These calculated values have been blurred a little, so none is exact

h-BN (P63/mmc), Al on B's site next to O on N's site | approximate HSE | (0/+1) level relative to the valence band maximum 4.21 eV
monoclinic hafnium oxide, nearest-neighbor Si<sub>Hf</sub>–S<sub>O</sub> pair | approximate HSE (remark: S_O–Si_Hf(+4) has rearranged away from the named sites; a level of S_O–Si_Hf may be missing) | (0/+4) level relative to the valence band maximum 2.02 eV
beta-gallium oxide, nearest-neighbor Ti<sub>Ga</sub>–C<sub>O</sub> pair | approximate HSE | (-1/+1) level relative to the valence band maximum 3.44 eV
α-quartz SiO2 (P3221), N on O's site next to a vacancy of O | approximate HSE (remark: N_O–v_O(+1) has rearranged away from the named sites; N_O–v_O(0) has rearranged away from the named sites) | (0/+1) level relative to the valence band maximum 3.83 eV